Estimates for ideal, clean interfaces

| Crystal | Method | Ideal work of separation [J m-2] |
|---|---|---|
| V$_2$C(010) (Pbcn)/TiTc(110) (Pm-3m) | surrogate r2SCAN+rVV10 | 5 |
| Pmn21 Ag3PSe4(010) on Pmn21 AgCd2GaS4(010) | surrogate r2SCAN+rVV10 | 0.71 |